Approximate values from a learned model for materials that may not exist (not simulated directly):

β-Al1.25Ga0.75O3–β-Al0.5In0.5GaO3 heterointerface, (010) orientation, at the in-plane lattice constant of β-Al1.25In0.25Ga0.5O3 | an ML model of a dielectric-dependent hybrid + SOC (remark: this method failed a lab check) | conduction band offset Ec(β-Al0.5In0.5GaO3) − Ec(β-Al1.25Ga0.75O3): -1.49 eV
β-Al1.5In0.5O3–β-Al0.75Ga1.25O3 heterointerface, (001) orientation, at the in-plane lattice constant of β-Al0.25Ga1.75O3 | an ML model of a dielectric-dependent hybrid + SOC (remark: this method failed a lab check) | conduction band offset Ec(β-Al0.75Ga1.25O3) − Ec(β-Al1.5In0.5O3): -0.15 eV
YInO3/SrZr0.75Hf0.25O3 on AgTa0.75Nb0.25O3(001) | an ML model of a dielectric-dependent hybrid + SOC (remark: this method failed a lab check) | conduction band offset Ec(SrZr0.75Hf0.25O3) − Ec(YInO3): 0.39 eV
β-Al1.5In0.5O3–β-Ga2O3 heterointerface, (−201) orientation, at the in-plane lattice constant of β-Al1.25In0.5Ga0.25O3 | an ML model of a dielectric-dependent hybrid + SOC (remark: this method failed a lab check) | conduction band offset Ec(β-Ga2O3) − Ec(β-Al1.5In0.5O3): -1.04 eV
SrHf0.5Ti0.5O3–SrHfO3 heterointerface, (001) orientation, at the in-plane lattice constant of KTaO3 | an ML model of a dielectric-dependent hybrid + SOC (remark: this method failed a lab check) | conduction band offset Ec(SrHfO3) − Ec(SrHf0.5Ti0.5O3): 1.36 eV
β-In0.25Ga1.75O3/β-Al1.5Ga0.5O3 on β-Ga2O3(−201) | an ML model of a dielectric-dependent hybrid + SOC (remark: this method failed a lab check) | conduction band offset Ec(β-Al1.5Ga0.5O3) − Ec(β-In0.25Ga1.75O3): 1.24 eV
PbHfO3–Ba0.5Pb0.5ZrO3 heterointerface, (001) orientation, at the in-plane lattice constant of Ba0.5Pb0.5ZrO3 | an ML model of a dielectric-dependent hybrid + SOC (remark: this method failed a lab check) | conduction band offset Ec(Ba0.5Pb0.5ZrO3) − Ec(PbHfO3): 0.85 eV
PbZrO3–Ba0.5Ca0.5Zr0.25Hf0.75O3 heterointerface, (001) orientation, at the in-plane lattice constant of PbZrO3 | an ML model of a dielectric-dependent hybrid + SOC (remark: this method failed a lab check) | conduction band offset Ec(Ba0.5Ca0.5Zr0.25Hf0.75O3) − Ec(PbZrO3): 1.20 eV
β-Al0.75Ga1.25O3–β-AlGaO3 heterointerface, (010) orientation, at the in-plane lattice constant of β-Ga2O3 | an ML model of a dielectric-dependent hybrid + SOC (remark: this method failed a lab check) | conduction band offset Ec(β-AlGaO3) − Ec(β-Al0.75Ga1.25O3): 0.31 eV
β-Al1.5In0.5O3–β-Al1.25In0.25Ga0.5O3 heterointerface, (010) orientation, at the in-plane lattice constant of β-Ga2O3 | an ML model of a dielectric-dependent hybrid + SOC (remark: this method failed a lab check) | conduction band offset Ec(β-Al1.25In0.25Ga0.5O3) − Ec(β-Al1.5In0.5O3): -0.06 eV
AgTaO3–SrHfO3 heterointerface, (001) orientation, at the in-plane lattice constant of SrSnO3 | an ML model of a dielectric-dependent hybrid + SOC (remark: this method failed a lab check) | conduction band offset Ec(SrHfO3) − Ec(AgTaO3): 2.17 eV
NaNbO3/Sr0.5Pb0.5HfO3 on PbHfO3(001) | an ML model of a dielectric-dependent hybrid + SOC (remark: this method failed a lab check) | conduction band offset Ec(Sr0.5Pb0.5HfO3) − Ec(NaNbO3): 1.85 eV
β-Al1.5Ga0.5O3–β-Al1.25Ga0.75O3 heterointerface, (010) orientation, at the in-plane lattice constant of β-Al0.25In0.5Ga1.25O3 | an ML model of a dielectric-dependent hybrid + SOC (remark: this method failed a lab check) | conduction band offset Ec(β-Al1.25Ga0.75O3) − Ec(β-Al1.5Ga0.5O3): -0.17 eV
BaTiO3–LaScO3 heterointerface, (001) orientation, at the in-plane lattice constant of LaInO3 | an ML model of a dielectric-dependent hybrid + SOC (remark: this method failed a lab check) | conduction band offset Ec(LaScO3) − Ec(BaTiO3): 2.75 eV
K0.5Ag0.5NbO3–AgNbO3 heterointerface, (001) orientation, at the in-plane lattice constant of KTaO3 | an ML model of a dielectric-dependent hybrid + SOC (remark: this method failed a lab check) | conduction band offset Ec(AgNbO3) − Ec(K0.5Ag0.5NbO3): -0.05 eV
KNbO3–SrHf0.5Sn0.5O3 heterointerface, (001) orientation, at the in-plane lattice constant of SrSnO3 | an ML model of a dielectric-dependent hybrid + SOC (remark: this method failed a lab check) | conduction band offset Ec(SrHf0.5Sn0.5O3) − Ec(KNbO3): 3.28 eV